Surrogate-model predictions for known or invented materials (not calculations)

ML-HSE06 + spin-orbit coupling predicts that the InGaP (In fraction 0.5625)/InAlP (In fraction 0.3125) heterojunction grown on GaAs(001) (remark: this method failed a lab check) has a barrier height for holes going from In0.5625Ga0.4375P to In0.3125Al0.6875P of 0.3 eV.
ML-HSE06 + spin-orbit coupling gives the In0.5625Al0.4375As0.875P0.125/In0.875Al0.125As0.125P0.875 heterojunction grown on InP(110) (remark: this method failed a lab check) a barrier height for holes going from In0.5625Al0.4375As0.875P0.125 to In0.875Al0.125As0.125P0.875 of 0.2 eV.